Estimated by a model fitted to DFT

ML-estimated r²SCAN+rVV10 predicts that P6/mmm LaCu2(0001) on I41/amd CaCrO4(100) (remark: this method failed a lab check: work of separation) has a work of interfacial separation of 2.93 J/m2.
ML-estimated r²SCAN+rVV10 predicts that orthorhombic PtGeSe(010)/cubic BaSnO3(100) has a work of interfacial separation of 0.62 J/m2.
ML-estimated r²SCAN+rVV10 predicts that P4/mbm Ta3B2(111) on Pnma BaI2(001) (remark: this method failed a lab check: work of separation) has a work of interfacial separation of 0.97 J/m2.
ML-estimated r²SCAN+rVV10 gives cubic MgPd(111)/Ruddlesden-Popper Ca3Ti2O7(100) (remark: this method failed a lab check: work of separation) a work of interfacial separation of 1.39 J/m2.
ML-estimated r²SCAN+rVV10 gives hexagonal Re(10-11)/rutile RuO2(100) a work of interfacial separation of 4.05 J/m2.
ML-estimated r²SCAN+rVV10 predicts that I4/mmm TiGa3(001) on R-3m PdCoO2(01-12) has a work of interfacial separation of 2.89 J/m2.
ML-estimated r²SCAN+rVV10 gives cubic Pd3Sn(100)/rhombohedral NaScO2(0001) (remark: this method failed a lab check: work of separation) a work of interfacial separation of 0.72 J/m2.
ML-estimated r²SCAN+rVV10 gives tetragonal BaTiO3(110)/cubic NaCl(100) a work of interfacial separation of 0.51 J/m2.
ML-estimated r²SCAN+rVV10 gives cubic FeCo(110)/ferroelectric orthorhombic HfO2(100) (remark: this method failed a lab check: work of separation) a work of interfacial separation of 1.65 J/m2.
ML-estimated r²SCAN+rVV10 gives cubic TiN(100)/antiperovskite Ti3AlN(100) a work of interfacial separation of 4.03 J/m2.
ML-estimated r²SCAN+rVV10 gives I-42m V3S(100) on Fm-3m HfN(100) a work of interfacial separation of 3.47 J/m2.
ML-estimated r²SCAN+rVV10 predicts that Pm-3m BaSnO3(100) on Fd-3m CoCr2O4(100) has a work of interfacial separation of 2.08 J/m2.
ML-estimated r²SCAN+rVV10 gives P63/mmc Hf(0001) on P63/mcm Hf5Al3N(10-10) a work of interfacial separation of 3.57 J/m2.
ML-estimated r²SCAN+rVV10 predicts that tetragonal Hf3Si2(111)/tetragonal K2PtCl4(111) (remark: this method failed a lab check: work of separation) has a work of interfacial separation of 2.43 J/m2.
ML-estimated r²SCAN+rVV10 predicts that orthorhombic FeAl6(100)/orthorhombic YF3(010) (remark: this method failed a lab check: work of separation) has a work of interfacial separation of 0.62 J/m2.
ML-estimated r²SCAN+rVV10 predicts that bcc Cr(100)/fcc Pt(100) has a work of interfacial separation of 5.04 J/m2.
ML-estimated r²SCAN+rVV10 predicts that cubic Mo3Si(111)/cubic SrMg(111) has a work of interfacial separation of 2.45 J/m2.
ML-estimated r²SCAN+rVV10 gives I-43d Y2C3(100) on Pm-3m NiAl(110) a work of interfacial separation of 1.98 J/m2.
ML-estimated r²SCAN+rVV10 gives hexagonal NbN(10-10)/cubic GaAs(110) (remark: this method failed a lab check: work of separation) a work of interfacial separation of 0.6 J/m2.
ML-estimated r²SCAN+rVV10 gives P4/mbm Ta3B2(110) on Fm-3m Rh(100) a work of interfacial separation of 6.3 J/m2.
ML-estimated r²SCAN+rVV10 predicts that P-4m2 HgCdTe2(100) [zincblende (110)] on Fm-3m NaI(100) has a work of interfacial separation of 0.23 J/m2.
ML-estimated r²SCAN+rVV10 predicts that Pm-3m ErMg(100) on P-4m2 Si3Ge(110) [diamond structure (100)] (remark: this method failed a lab check: work of separation) has a work of interfacial separation of 3.46 J/m2.
ML-estimated r²SCAN+rVV10 predicts that β-Mo2N(100)/orthorhombic YGe(010) has a work of interfacial separation of 3.12 J/m2.
ML-estimated r²SCAN+rVV10 predicts that orthorhombic Fe3Al2Si4(021)/rhombohedral CuRhO2(10-14) (remark: this method failed a lab check: work of separation) has a work of interfacial separation of 3.09 J/m2.
ML-estimated r²SCAN+rVV10 gives La(111) deposited on Al-terminated Ti2AlC(0001) (211 MAX structure) (remark: this method has passed no lab check, and failed one on pairs that react) a work of separation (WoS) of 2.22 J/m2.
ML-estimated r²SCAN+rVV10 gives orthorhombic Y3Ge5(001)/tetragonal ThOS(001) (remark: this method failed a lab check: work of separation) a work of interfacial separation of 0.87 J/m2.
ML-estimated r²SCAN+rVV10 predicts that L12 CuAu3(111)/hexagonal Pd2Ge(11-21) has a work of interfacial separation of 2.39 J/m2.
ML-estimated r²SCAN+rVV10 predicts that delafossite CuCrO2(1-102)/orthorhombic CsCuO(110) has a work of interfacial separation of 0.53 J/m2.
ML-estimated r²SCAN+rVV10 gives orthorhombic BaTiO3(010)/tetragonal BaCu2O2(001) a work of interfacial separation of 0.91 J/m2.
ML-estimated r²SCAN+rVV10 gives tetragonal Ba2CaWO6(110)/tetragonal PrSF(001) a work of interfacial separation of 0.8 J/m2.
ML-estimated r²SCAN+rVV10 gives orthorhombic Pt3Ge2(001)/β-Mo2N(100) a work of interfacial separation of 2.39 J/m2.
ML-estimated r²SCAN+rVV10 predicts that Ba(110) deposited on Li-terminated LiAlO2(101) (γ-LiAlO2 structure) (remark: this method failed a lab check: a work of adhesion's change between two substrates) has a work of separation (WoS) of 0.57 J/m2.